None of the values below was calculated or measured; each is a machine-learned estimate of what the named method would yield. Some random noise has been added.

For the pair binding energy (neutral pair from neutral constituents, positive means attraction) of the O_i-W_i complex in bromellite (BeO), ML-HSE yields about 6.01 eV.
The short answer is that the ML-HSE pair binding energy for neutral pair from neutral constituents (isolated defects minus complex) for the Be_Mg–Pd_Mg center in MgO (Fm-3m) is 1.1 eV.
Q: What is the ML-HSE binding energy (positive if they attract) (between neutral defects) for the Ca-Pt pair (CaSi–PtSi) in alpha-quartz SiO2 (P3_221)? A: 2.9 eV.
As for Br_{N}–Cᵢ in GaN, the binding energy (positive if they attract) (between neutral defects) with ML-HSE comes out at 1.31 eV.
The ML-HSE number for the binding energy (positive if they attract) (between neutral defects) of a complex of a substitutional Bi impurity at the O site and a substitutional Bi impurity at the O site (BiO–BiO) in rutile titania (P42/mnm, No. 136) is 0.68 eV.
In this work, the E_bind (neutral defects, positive = bound) for a pair made of nitrogen at the germanium position and a zinc interstitial in zinc blende SiGe (long-range-ordered alloy) at the ML-HSE level is 2.8 eV.
Our ML-HSE estimate of the complex binding energy (neutral pair from neutral constituents, positive means attraction) for the yttrium–nickel complex (Y_Ga–Ni_In) in CuAu-I ordered GaInAs₂ (P4̄m2, ordered mixed crystal) is 0.3 eV.
ML-r²SCAN+rVV10 predicts the relaxed work of adhesion for the nickel monoaluminide (110)/TiO2-terminated strontium titanate (001) junction incorporating sulfur at 11.0 atoms per nm² (remark: this method failed a lab check: a work of adhesion's change between two substrates) to be 0.33 J/m².
The entry for calcium(111) bonded to Ti-terminated Ti2AlC(0001) with 2.1e14 atoms/cm² of manganese in between (remark: not checked against measurements) records the ML-r²SCAN relaxed film-substrate work of separation as about 2.01 J/m².
The film-substrate work of separation (including relaxation, with the impurity remaining on the surface where it is more stable) for an overlayer of copper(111) on calcium oxide (001) with 1/4 ML of nitrogen at the buried interface (remark: this method failed a lab check: a work of adhesion's change between two substrates), according to ML-r²SCAN+rVV10, is 0.3 J/m².
Entry for beryllium at a site normally held by Si at the palladium/silicon(001) interface (remark: an idealized interface): ML-r²SCAN segregation energy (minimum dopant energy over interface sites minus its energy within the semiconductor) = -1.7 eV.
According to ML-r²SCAN, the dopant segregation energy (positive if the dopant prefers the semiconductor interior to every interface site) for substitutional selenium placed at the indium-on-silicon(110) interface (remark: an idealized interface) equals -2.4 eV.
